Rough figures, taken from calculations and perturbed at random

formula & symmetry & system & theory & remark & result \\
\hline
HfZrO4 & Pc & As in interstitial configuration, q = +5, ordered ferroelectric & approximate r2SCAN & - & migration enthalpy (along [1 0 0]) 2.54 eV \\
Y3Al5O12 & Ia-3d & C migration by the interstitial mechanism, garnet, charge +4 & approximate r2SCAN & - & migration barrier (in all three dimensions) 2.09 eV \\
β-gallium oxide & C2/m & interstitial vanadium diffusion, q=+3, unpaired electrons: 2 & approximate r²SCAN & In r2SCAN a form with the displaced host atom further from the guest, or the host further rearranged, lies up to 0.2 eV below the lowest compact form & migration energy along [0 0 1] 0.41 eV \\
SnO & - & Hf interstitial in the +2 charge state, tetragonal & approximate r2SCAN & r2SCAN's barrier changed by +0.37 eV from the smaller supercell to the larger, so it may not be converged in the cell's size; In r2SCAN a form with the displaced host atom further from the guest, or the host further rearranged, lies up to 0.5 eV below the lowest compact form & diffusion barrier (within the (0 0 1) plane) 2.07 eV \\